amorphous Ta43Hf41Nb16 oxide was studied in ML-r2SCAN with HSE06's shift (remark: a learned potential made the glass; this method failed a lab check), where its estimated Tauc gap equals 4.50 eV.